# Output of a DFT surrogate for known or invented materials

Formula	Symmetry	Case	Functional	Remark	Result
glassy Hf₀.₇Al₀.₂₃Ba₀.₀₇O₀.₉₈₄N₀.₅₅₄	-	-	ML-r²SCAN+rVV10	a learned potential made the glass	gravimetric density 8.24 g/cm3
CdZr4P3	R3m	-	ML-r²SCAN	-	modulus of rigidity (G) 59 GPa
monoclinic Al₂GaP₃	Cc, #9	lanthanum incorporated on the gallium sublattice	an ML model of the study of a defect (r²SCAN, against HSE06's band edges)	further charges may be stable	ΔHf of the defect at EF = E_VBM + Eg/2 in its most favorable growth limit 2.83 eV
orthorhombic Cu₈Ge₄Lu₄OsRu (001)	Imma, #74	-	ML-r²SCAN	-	surface formation energy 1.56 J/m^2
tetragonal Cu₈GeO₃S₉Si₃ (110)	I4̄, #82	-	ML-r²SCAN+rVV10	-	surface formation energy 0.65 J/m^2
TaMoFeCoSi2	Pmn21	-	ML-r²SCAN+rVV10	-	modulus of rigidity (G) 137 GPa
interface between TiAl(101) and TiN(001)	-	-	ML-r²SCAN+rVV10	this method failed a lab check	reversible work per unit area to separate the interface into two free surfaces 2.20 J/m^2
monoclinic InK₅Se₄	P2₁/m, #11	-	ML-HSE06	-	estimated band gap 2.64 eV
Zr9Mn10Ga12Cu6Ir4	C2/m	-	ML-r²SCAN	-	plasma energy ħω_p 1.58 eV
hexagonal Co₂Mg	P6₃/mmc, #194	-	ML-PBEsol	-	electrical resistivity at 300 K 12.6 μΩ-cm
MnIr2Al3	P-3m1	Al and Ir on each other's sites, charge: 0	ML-r²SCAN	-	close anti-site pair energy 1.69 eV
orthorhombic BiPdSr (001)	Imma, #74	-	ML-r²SCAN	-	surface formation energy 0.63 J/m^2
orthorhombic Al₂BaS₄	Cccm, #66	-	ML-r²SCAN+rVV10	-	estimated band gap 4.13 eV
ScSb(100) (Fm3̄m)/MgGeP₂(001) (I4̄2d) stack	-	-	ML-r²SCAN+rVV10 with HSE06 band edges	this method failed a lab check	n-type barrier height 1.17 eV
interface of In₀.₃₇₅Al₀.₄₃₇₅Ga₀.₁₈₇₅As with Cd₀.₃₇₅Mg₀.₆₂₅Se grown on InP(001)	-	-	ML-HSE06 with spin–orbit coupling	this method failed a lab check	conduction band step from In₀.₃₇₅Al₀.₄₃₇₅Ga₀.₁₈₇₅As to Cd₀.₃₇₅Mg₀.₆₂₅Se 0.05 eV
cubic N₃Zr₄ (100)	Pm3̄m, #221	-	ML-r²SCAN	-	r²SCAN ΔE_ads(F) -2.62 eV
glassy Ge₁₁As₅₃Te₂₅S₁₁ (at.%)	-	-	ML-r²SCAN+rVV10	a learned potential made the glass	E 23.5 GPa
Ga2SeS	P2/m	-	ML-r²SCAN+rVV10	-	conduction-band effective mass 0.43 m0
monoclinic C₅H₄OS₃	P2₁/c, #14	S_C + C_S antisite pair, charge: 0	ML-r²SCAN	-	close anti-site pair energy 1.09 eV
Er2SeS2	Pnma	-	ML-HSE06	4f levels left out	estimated band gap 1.16 eV
glassy (PbO)₀.₇₂₅(Ta₂O₅)₀.₀₉₉(SrO)₀.₁₇₆	-	-	ML-r²SCAN+rVV10	a learned potential made the glass	gravimetric density 7.79 g/cm3
glassy (ZrO₂)₀.₄₈₆(HfO₂)₀.₃₈₄(Al₂O₃)₀.₁₃	-	-	ML-r²SCAN with HSE06's shift	a learned potential made the glass; this method failed a lab check	estimated optical gap E_opt from Tauc extrapolation 5.29 eV
monoclinic Ba₂CdO₆Te	C2/m, #12	-	ML-r²SCAN+U	-	hole mass 1.72 m0
monoclinic S₃Y	P2₁/m, #11	-	ML-HSE06	-	estimated band gap 2.21 eV
Hf2AgC	R-3m	neutral Hf vacancy, Hf-rich	ML-r²SCAN	-	formation energy 3.99 eV
IrSn2 on GaAs(110)	-	-	ML-r²SCAN with HSE06 band edges	this method failed a lab check	n-type barrier height 0.76 eV
selenium in silver at 700 K	-	-	ML-r²SCAN	-	Gibbs free energy of grain boundary segregation -0.31 eV
Sr2CoTeO6	P21/c	-	ML-r²SCAN+U and HSE06	-	ε∞ 3.78
P63/mmc La(0001) on P4/nmm NdOCl(001)	-	-	ML-r²SCAN+rVV10 with HSE06 band edges	this method failed a lab check; 4f levels left out	n-type barrier height 1.03 eV
Cs₂SnCl₆(110) (Fm3̄m) with a LaLuO₃(001) (Pnma) overlayer	-	-	ML-r²SCAN+rVV10 with HSE06 band edges	-	valence band step from Cs₂SnCl₆ to LaLuO₃ 2.30 eV
glassy (ZrO₂)₀.₅₈₉(Y₂O₃)₀.₂₄(La₂O₃)₀.₁₃(HfO₂)₀.₀₄₁	-	-	ML-r²SCAN+rVV10	a learned potential made the glass	gravimetric density 5.66 g/cm3
glassy Ga₂₁Ge₄₂Te₁₁Se₂₆ (at.%)	-	-	ML-r²SCAN	a learned potential made the glass	static dielectric constant 19.0